Machine-learning estimates, not calculations

| Crystal | Functional | Remark | W_sep [J m⁻²] |
|---|---|---|---|
| P63mc CdBr2(0001) [4H polytype] on Fm-3m BaSe(100) | ML-predicted r2SCAN+rVV10 | - | 0.26 |
| CuS2(100) on CoB(210) | ML-predicted r2SCAN+rVV10 | - | 1.54 |
| ScPt3(111) on CuAl2(110) | ML-predicted r2SCAN+rVV10 | - | 3.89 |
| Ni3Ge(111) on CaCl2(100) | ML-predicted r2SCAN+rVV10 | this method failed a lab check: work of separation | 0.49 |
| Os(0001) on YAg(111) | ML-predicted r2SCAN+rVV10 | - | 3.42 |
| NbP(101) on Ge3N4(10-10) | ML-predicted r2SCAN+rVV10 | this method failed a lab check: work of separation | 2.09 |
| P63/mmc Lu(10-10) on Fm-3m CoSi2(110) | ML-predicted r2SCAN+rVV10 | - | 3.68 |
| MoSi2(101) on ThGe(100) | ML-predicted r2SCAN+rVV10 | - | 2.48 |